Machine-learning estimates, not calculations

ML-r²SCAN+rVV10 gives Ti (10-11) [P6_3/mmc]/RuP2 (010) [Pnnm] (remark: this method failed a lab check: work of separation) a work of interfacial separation of 5.09 J/m2.
ML-r²SCAN+rVV10 gives SrCaSi (001) [Pnma]/RbSmS2 (0001) [R-3m] a work of interfacial separation of 0.7 J/m2.